About these data: all values are estimated by a machine-learned model of the named method and are neither calculated nor measured. Some random noise has been added.

The ML-predicted DFT-HSE06 prediction for the binding energy of the complex (isolated defects minus complex) for neutral defects of Fe on the Si site next to Au on the Si site in zinc-blende SiGe (compositionally ordered alloy) is 0.6 eV.
For the binding energy (positive if they attract) (between neutral defects) for hydrogen in an interstitial position adjacent to nickel in an interstitial position in Ge, the ML-predicted DFT-HSE06 value is about 1.23 eV.
Note that the ML-predicted DFT-HSE06 pairing energy (neutral pair from neutral constituents, energy released on pairing) for Li on Si's site next to Sc on Si's site in zinc-blende SiGe (F-43m, an ordered alloy) is about 2.3 eV.
Result for the niobium interstitial trapped by a dopant-vacancy complex of composition B2V in diamond-cubic Ge (Fd-3m), ML-predicted DFT-HSE06 level, interstitial trapping energy (energy before capture minus energy after, neutral charge states throughout): 4.5 eV.
The ML-predicted DFT-HSE06 number for the binding energy of the added interstitial of the tantalum interstitial added to a vacancy decorated with one Bi on adjacent substitutional sites in diamond-cubic Ge (Fd-3m) (remark: all defects neutral) is 2.46 eV.
Here the binding energy (positive if they attract) (between neutral defects) for Ga on Ge's site next to interstitial Ta in diamond-cubic Ge (Fd-3m) is given by ML-predicted DFT-HSE06 as about 1.3 eV.
The short answer is that the ML-predicted DFT-HSE06 binding energy (positive if they attract) (between neutral defects) for the Nb_i-Cr_i complex in Si-I is 0.9 eV.
As for a vacancy whose nearest neighbours include one Sb and one S in diamond-cubic Ge (Fd-3m), the total binding energy (fully separated minus clustered, neutral charge states throughout) with ML-predicted DFT-HSE06 comes out at about 3.50 eV.
The ML-predicted DFT-HSE06 value of the pair binding energy for neutral pair from neutral constituents (positive if bound) for Ru on Ge's site next to interstitial H in diamond-cubic Ge (Fd-3m) is about 1.70 eV.
System: a Ca substitutional on Si neighboring a Cd substitutional on Ge in zinc-blende SiGe (#216, an ordered alloy); functional: ML-predicted DFT-HSE06; pairing energy (isolated defects minus complex) for neutral pair from neutral constituents: 1.9 eV.
In the ML-predicted DFT-HSE06 description of the (Na_Si + Tiᵢ) complex in diamond cubic Si, the association energy for neutral pair from neutral constituents (positive = bound) is about 3.11 eV.
With exchange and correlation described by ML-predicted DFT-HSE06, the binding energy (positive if they attract) (between neutral defects) for substitutional Re on the Ge site paired with a Si vacancy in zinc-blende SiGe (atomically ordered alloy) is about 1.76 eV.
The binding energy (positive if they attract) (between neutral defects) obtained with ML-predicted DFT-HSE06 for the O_i–Cu_Si complex in Si is 0.9 eV.
For a system consisting of Cu on Si's site next to interstitial Sc in zinc-blende SiGe (F-43m, an ordered alloy), the ML-predicted DFT-HSE06 pairing energy (> 0 is attractive) for neutral defects is 2.6 eV.
